# ML estimates for known or invented materials (not first-principles results)

Crystal; Symmetry; System; Functional; Remark; Result
single-layer α-In₂Se₃ (tetrahedral In down) contacted by Pd(110); -; -; ML-r2SCAN+rVV10 with HSE06 band edges; this method failed a lab check; electron barrier 0.51 eV
tetragonal Ho₂Al (110) surface; #140; -; ML-r²SCAN; -; work function 2.93 eV
YHf2Rh2; I4/mmm; -; ML-r²SCAN; -; predicted band gap 0.00 eV
monolayer MoSSe (Se side down) on Ca2N; -; -; ML-r2SCAN+rVV10; -; unrelaxed work of separation 1.24 J/m²
Al₀.₀₆₂₅Ga₀.₉₃₇₅As₀.₅P₀.₅/AlₓGa₁₋ₓP (x = 0.9375) heterostructure (substrate: InAs₀.₅P₀.₅(001)); -; -; ML-HSE06+SOC; this method failed a lab check; electron barrier from the first layer into the second -0.11 eV
trigonal YBiAsCl₃; #147; -; ML-r2SCAN+rVV10; -; energy of formation -1.71 eV/atom
orthorhombic V₅CP₂; #55; -; ML-r²SCAN; -; bulk modulus 226 GPa
C2/m Al2O3(100) on Pnma LaYO3(110); -; -; ML-r2SCAN+rVV10 with HSE06 band edges; -; valence offset (film less substrate) -0.89 eV
non-crystalline Si₀.₈Al₀.₂O₁.₉; -; -; an ML model of a learned potential; -; density 2.25 g/cm³
rhombohedral CrTiO₄; #160; -; ML-r2SCAN+U; -; mean linear thermal expansion at 300 K 6.3 ppm/K
rhombohedral CdY₂O(BO₃)₂ (101̄4) surface; #155; -; ML-r²SCAN; -; ionization energy 6.08 eV
monoclinic MgV₂O₂Cl₈; #12; -; ML-r2SCAN and r2SCAN+rVV10; -; electronic permittivity 3.35
monoclinic Y₉Sc₂PO₃; #12; -; ML-r²SCAN; -; predicted band gap 0.00 eV
non-crystalline Al₀.₇₆Y₀.₂Ta₀.₀₄O₁.₅₄; -; -; ML-r2SCAN with HSE06's shift; "a learned potential made the glass; this method failed a lab check"; predicted Tauc gap 5.62 eV
hexagonal CaBi₄Si₃O₁₃; #173; -; ML-HSE06; -; predicted band gap 4.86 eV
non-crystalline Cu₀.₅₆Si₀.₃₆P₀.₀₈; -; -; ML-r²SCAN; a learned potential made the glass; formation energy 0.11 eV/atom
YIr/Si(110); -; -; ML-r2SCAN with HSE06 band edges; this method failed a lab check; electron barrier 0.41 eV
LaPd5In2; Immm; -; ML-r²SCAN; -; phonon-limited resistivity at 300 K 17.6 μΩ cm
rhombohedral Cs₂CdU₃S₈; #160; -; ML-G0W0 with spin-orbit coupling; -; predicted band gap 1.57 eV
Pa3̄ MgTe₂(100) on top of Cmcm InPO₄(001); -; -; ML-r2SCAN+rVV10 with HSE06 band edges; -; valence offset (film less substrate) 2.27 eV
orthorhombic La₄Ce₂Cu₆MnO₁₅; #38; -; ML-r²SCAN; -; energy of formation -2.48 eV/atom
rhombohedral C₉H₈ClN₉F₆; #160; -; ML-r2SCAN+rVV10; -; predicted band gap 4.25 eV
F4̄3m InP(110) on top of Cmc2₁ K₂S₃(110); -; -; ML-r2SCAN+rVV10 with HSE06 band edges; -; valence offset (film less substrate) 0.14 eV
Sr6CdZr(BO3)6; R-3; at 300 K; ML-r²SCAN; -; isotopically pure lattice thermal conductivity 1.44 W/(m K)
non-crystalline Si₀.₅₇Nb₀.₄₃O₂.₂₁₅; -; -; ML-r²SCAN; a learned potential made the glass; static dielectric constant 8.3
non-crystalline Te₀.₃₈Nb₀.₃₂Ti₀.₃O₂.₁₆; -; -; ML-r²SCAN; a learned potential made the glass; static dielectric constant 25.2
orthorhombic K₅GeAs₃; #62; -; ML-r²SCAN; -; mean linear thermal expansion at 300 K 27.7 ppm/K
F4̄3m BeSe(110) covered by P4₁32 Mo₃Al₂C(100); -; -; ML-r2SCAN+rVV10 with HSE06 band edges; this method failed a lab check; electron barrier 1.55 eV
Fd3̄m ZnGa₂O₄(100) covered by Pm3̄m TbHg(111); -; -; ML-r2SCAN+rVV10 with HSE06 band edges; "this method failed a lab check; 4f levels left out"; electron barrier 0.34 eV
P2₁/c Ba₂Bi₂O₅(100) on top of P2₁/m PbTi₃O₇(001); -; -; ML-r2SCAN+rVV10 with HSE06 band edges; -; valence offset (film less substrate) 0.28 eV
Na2NpUSe4; P2/m; -; ML-HSE06; -; predicted band gap 0.57 eV
tetragonal Ca₄Cu₂O (103) surface; #139; -; ML-r2SCAN+rVV10; -; work function 2.68 eV